Neural-network predictions for real and hypothetical materials (not simulated directly).

Calculations on Ba2Al7Pt (P-4m2) with ML-DFT (r2SCAN) yield a minimum plasma frequency of 2.67 eV.
Calculations on Al3GeTh2 (Pmm2) with ML-DFT (r2SCAN) yield a minimum plasma frequency of 2.42 eV.
With ML-DFT (r2SCAN), we obtain for Ba2Ge5Rh4 (Fmmm) a minimum plasma frequency of 2.02 eV.
Calculations on Ca3Pt8Ga (R3m) with ML-DFT (r2SCAN) yield a minimum plasma frequency of 3.50 eV.
Calculations on AgCuZr2 (P4/mmm) with ML-DFT (r2SCAN) yield a minimum plasma frequency of 4.23 eV.
Calculations on Al2CuGaSc4 (R-3m) with ML-DFT (r2SCAN) yield a minimum plasma frequency of 3.19 eV.
Calculations on BaCu2Ga2Sc (P-3m1) with ML-DFT (r2SCAN) yield a minimum plasma frequency of 2.31 eV.
Calculations on Ni3Sc5 (P-1) with ML-DFT (r2SCAN) yield a minimum plasma frequency of 1.72 eV.
With ML-r²SCAN+rVV10, we obtain for NaNiSb2 (Cmcm) a minimum plasma frequency of 2.60 eV.
With ML-DFT (r2SCAN), we obtain for AgAu7Ga2 (I4/mmm) a minimum plasma frequency of 7.10 eV.
Calculations on InRuSi4 (I4/mcm) with ML-DFT (r2SCAN) yield a minimum plasma frequency of 2.63 eV.
Calculations on GeIn2Se4 (Imma) with ML-r²SCAN+rVV10 yield a minimum plasma frequency of 0.61 eV.
Calculations on NNi2Ti6 (P21/c) with ML-DFT (r2SCAN) yield a minimum plasma frequency of 1.50 eV.
With ML-r²SCAN+rVV10, we obtain for As3Ca8GeTe3 (R-3m) a minimum plasma frequency of 1.03 eV.
Calculations on TmNi4As2 (P42/mnm) with ML-DFT (r2SCAN) yield a minimum plasma frequency of 2.50 eV.
Calculations on Ga2Pd8Zr (Immm) with ML-DFT (r2SCAN) yield a minimum plasma frequency of 3.27 eV.